Within ML-r2SCAN+rVV10, LiIBr4 in C2/c, #15 is found to have an E_coh (SOC) of 2.00 eV per atom.
Within ML-r2SCAN meta-GGA, La9Zn8Si2IrPt in I4mm, #107 is found to have an E_coh (SOC) of 3.76 eV per atom.
Within ML-r2SCAN meta-GGA, NiSn2Te24Pt9 in C2/m, #12 is found to have an E_coh (SOC) of 3.32 eV per atom.
Within ML-r2SCAN+rVV10, AsSe in I4/mmm, #139 is found to have an E_coh (SOC) of 2.82 eV per atom.
Within ML-r2SCAN+rVV10, CsRbS in R-3m, #166 is found to have an E_coh (SOC) of 2.78 eV per atom.
Within ML-r2SCAN meta-GGA, BiSrO3 in R3, #146 is found to have an E_coh (SOC) of 4.27 eV per atom.
Within ML-r2SCAN meta-GGA, Sc5Zn5Pt2Au2 in P1, #1 is found to have an E_coh (SOC) of 3.91 eV per atom.
Within ML-r2SCAN meta-GGA, Hf4TaAl5 in P4/mmm is found to have an E_coh (SOC) of 5.38 eV per atom.
Y8SiTe4S3 in R-3m, #166 was studied in ML-r2SCAN+rVV10, where its E_coh (SOC) equals 5.40 eV per atom.
KAlSi3O8 in P-1, #2 was studied in ML-r2SCAN meta-GGA, where its E_coh (SOC) equals 6.21 eV per atom.
KLaPdO3 in P21/c, #14 was studied in ML-r2SCAN meta-GGA, where its E_coh (SOC) equals 5.06 eV per atom.
Within ML-r2SCAN meta-GGA, Ca2CoAu3Ga4 in P-4m2, #115 is found to have an E_coh (SOC) of 3.58 eV per atom.
Ca5Pt2Nb2 in Ima2 was studied in ML-r2SCAN+rVV10, where its E_coh (SOC) equals 4.28 eV per atom.
SrPd4Fe4 in I4/m was studied in ML-r2SCAN meta-GGA, where its E_coh (SOC) equals 4.23 eV per atom.
MgTeSe in Pmn21 was studied in ML-r2SCAN+rVV10, where its E_coh (SOC) equals 3.10 eV per atom.
Tc6InSi in Pm-3, #200 was studied in ML-r2SCAN meta-GGA, where its E_coh (SOC) equals 5.53 eV per atom.
TiSc2Hf in P4/mmm, #123 was studied in ML-r2SCAN meta-GGA, where its E_coh (SOC) equals 4.57 eV per atom.
Within ML-r2SCAN meta-GGA, Ni2Bi4Ti5O18 in Aea2, #41 is found to have an E_coh (SOC) of 5.42 eV per atom.
Within ML-r2SCAN+rVV10, Nb2GaTe2Se4 in R3m, #160 is found to have an E_coh (SOC) of 4.19 eV per atom.
Within ML-r2SCAN+rVV10, Mn9Cu2Ag8S21 in Imm2, #44 is found to have an E_coh (SOC) of 3.82 eV per atom.
RbScTe2 in R-3m, #166 was studied in ML-r2SCAN+rVV10, where its E_coh (SOC) equals 3.83 eV per atom.
Within ML-r2SCAN meta-GGA, Ca2ZrTiO6 in Fm-3m is found to have an E_coh (SOC) of 6.59 eV per atom.
Within ML-r2SCAN meta-GGA, FCu2IrAg4 in R-3m, #166 is found to have an E_coh (SOC) of 3.49 eV per atom.
Within ML-r2SCAN meta-GGA, W6Sc2Rh in C2/m is found to have an E_coh (SOC) of 6.64 eV per atom.